# Properties predicted by machine learning for materials that may not exist (not simulated directly)

Calculations on rhombohedral Ni₈MgLa₃ (#160) with ML-r2SCAN yield a cohesive energy (E_coh) of 4.45 eV atom⁻¹.
Calculations on tetragonal Rh₅Ta₂Zr₂La₅ (#139) with ML-r2SCAN yield a cohesive energy (E_coh) of 5.84 eV atom⁻¹.
Calculations on orthorhombic Sc₃SiPt (#63) with ML-r2SCAN yield a cohesive energy (E_coh) of 5.42 eV atom⁻¹.
Calculations on Se3O (C2) with ML-r2SCAN yield a cohesive energy (E_coh) of 2.77 eV atom⁻¹.